{"compound": "non-crystalline potassium yttrium silicon oxide (Y/(K+Y+Si) = 0.25, Si/(K+Y+Si) = 0.07)", "method": "ML-r²SCAN+rVV10", "remark": "a learned potential made the glass", "formation energy [eV/atom]": -2.52}